Task: estimate the ML-r2SCAN+rVV10 with HSE06 band edges result for Pnma YF3(010) on P-3m1 HfS2(0001).
Answer: valence band offset of YF₃ with respect to HfS₂ -3.96 eV

Q: What does ML-r2SCAN meta-GGA give for the a-SiO₂/a-HfO₂ interface with Be–Tb oxide interlayer (cation ratio 75:25) (remark: a learned potential made the glass; this method failed a lab check; the HfO2 is largely crystalline)?
A: The threshold voltage shift is -0.086 V.